Estimates, from a fitted model

# ML-estimated formation enthalpy [eV/atom]; ML-estimated average atomic volume [Å³]
Mo2I8O (P2/c) is -0.46 35
HoY3O6 is -3.93 14.9
Fe2Ge2O7 (#62) is -1.80 11.4
thallium trichloride is -0.82 29
Sr2Fe3Ge7 is -0.32 18.6
ZrPt2O6 is -1.66 11.2
AsSeF is -0.97 22
AlPNb is -0.81 15.7
Nb3O is -1.08 14.9
GeBi is 0.00 27
Ge0.42Hf0.58Te2 is -0.63 29
Ag3Al is -0.09 16.5
EuCu2Cl6 is -1.48 24
AlSI is -1.11 31
TaTc2 is -0.18 15.6
K4PbSe4 (P21/c) is -1.06 34